Machine-learning estimates, not calculations

crystal & space group & system & theory & remark & result \\
\hline
monoclinic HfO2 & P21/c & Ca on Hf's site next to Re on Hf's site & ML-predicted hybrid DFT (HSE06) & - & pairing energy (Fermi level at the host's own trapped hole's level, energy released on pairing) 0.18 eV \\
zinc-blende indium phosphide & #216 & interstitial vanadium atom complexed with substitutional F on the P site & ML-predicted hybrid DFT (HSE06) & shallow levels aren't counted & (2+/1+) level relative to the valence band maximum 0.51 eV \\
SiC & P63mc & O migration by the vacancy mechanism, 4H, on C's site, paired with a vacancy of C, charge -2 & ML-predicted DFT (r2SCAN) & - & migration barrier 3.82 eV \\
c-silicon & - & substitutional C dopant complexed with a substitutional Be dopant (CSi–BeSi) & surrogate hybrid DFT (HSE06) & - & pairing energy (Be_Si^{2-} + C_Si^{0} → (Be_Si-C_Si)^{2-}, energy released on pairing) 0.15 eV \\
BN (boron nitride) & #216 & interstitial Cr atom complexed with a vacancy on the N sublattice (Cr_i–V_N) & ML-estimated hybrid DFT (HSE06) & shallow levels aren't counted & (3+/2+) level relative to the valence band maximum 0.8 eV \\
cassiterite (tin dioxide) & - & substitutional Hf on the Sn site complexed with substitutional Cu on the Sn site (HfSn–CuSn) & ML-predicted hybrid DFT (HSE06) & shallow levels aren't counted & (1+/0) level relative to the valence band maximum 0.51 eV \\
InGaZnO4 (IGZO) & #10 & substitutional Mg on the In site complexed with substitutional Fe on the Ga site (MgIn–FeGa), compositionally ordered alloy & surrogate hybrid DFT (HSE06) & - & pairing energy (Fe_Ga^{1+} + Mg_In^{0} → (Fe_Ga-Mg_In)^{1+}, energy released on pairing) 0.31 eV \\
β-Ga2O3 & C2/m & Cl on O's site next to interstitial F & surrogate hybrid DFT (HSE06) & shallow levels aren't counted & (2+/1+) level relative to the valence band maximum 0.34 eV \\
α-alumina & #167 & interstitial Li atom complexed with substitutional Ca on the Al site (Li_i–Ca_Al) & ML-hybrid DFT (HSE06) & - & pairing energy (neutral defects, energy released on pairing) 7.66 eV \\
hafnon (hafnium silicate) & - & interstitial Cu atom complexed with substitutional Ti on the Hf site (Cu_i–Ti_Hf) & surrogate hybrid DFT (HSE06) & shallow levels aren't counted & (1-/2-) level relative to the valence band maximum 6.53 eV \\
α-quartz silica & - & N interstitial migration, q = +1 & surrogate hybrid DFT (HSE06) & - & migration barrier 1.68 eV \\
monoclinic zirconia & - & substitutional I on the O site complexed with substitutional Ca on the Zr site (IO–CaZr) & ML-predicted hybrid DFT (HSE06) & shallow levels aren't counted & (1+/1-) level relative to the valence band maximum 1.49 eV \\
CaF2 (calcium fluoride) & #225 & substitutional Cl on the F site complexed with substitutional Cl on the F site (ClF–ClF) & ML-estimated hybrid DFT (HSE06) & shallow levels aren't counted & (1+/0) level relative to the valence band maximum 2.36 eV \\
α-beryllium oxide & - & substitutional Se on the O site complexed with substitutional Sb on the Be site (SeO–SbBe) & ML-hybrid DFT (HSE06) & - & pairing energy (Sb_Be^{3+} + Se_O^{0} → (Sb_Be-Se_O)^{3+}, energy released on pairing) 0.83 eV \\
zircon-type ZrSiO4 & - & native Si interstitial complexed with substitutional W on the Si site (Si_i–W_Si) & ML-estimated hybrid DFT (HSE06) & shallow levels aren't counted & (1-/2-) level relative to the valence band maximum 5.59 eV \\
zinc-blende GaAs & F-43m & Si on Ga's site next to interstitial Li & ML-estimated hybrid DFT (HSE06) & shallow levels aren't counted & (2+/0) level relative to the valence band maximum 1.22 eV \\
orthorhombic nickel monosilicide & - & V_Ni-mediated O_Ni diffusion & ML-predicted DFT (r2SCAN) & - & migration barrier 2.14 eV \\
zinc-blende gallium antimonide & - & S interstitial migration, q = +2 & ML-predicted hybrid DFT (HSE06) & - & migration barrier 1.22 eV \\
zinc-blende aluminum arsenide & #216 & interstitial Co atom complexed with a vacancy on the As sublattice (Co_i–V_As) & surrogate hybrid DFT (HSE06) & - & pairing energy (V_As^{1+} + Co_i^{1+} → (V_As-Co_i)^{2+}, energy released on pairing) 0.3 eV \\
cubic cadmium telluride & - & substitutional Ti on the Cd site complexed with substitutional In on the Cd site (TiCd–InCd) & estimated hybrid DFT (HSE06) & - & pairing energy (E_F at the VBM, energy released on pairing) -0.48 eV \\
beta-silicon nitride & - & interstitial C atom complexed with substitutional Al on the Si site (C_i–Al_Si) & estimated hybrid DFT (HSE06) & - & pairing energy (neutral defects, energy released on pairing) 2.57 eV \\
cubic Y2O3 & Ia-3 & Mn on Y's site next to interstitial Li & estimated hybrid DFT (HSE06) & shallow levels aren't counted & (2+/1+) level relative to the valence band maximum 1.42 eV \\
hexagonal lanthanum oxide & - & vacancy on the O sublattice complexed with substitutional Be on the La site (VO–BeLa) & surrogate hybrid DFT (HSE06) & shallow levels aren't counted & (1-/2-) level relative to the valence band maximum 4.88 eV \\
bixbyite indium oxide & - & N interstitial migration, q = +1 & estimated hybrid DFT (HSE06) & - & migration barrier 1.8 eV \\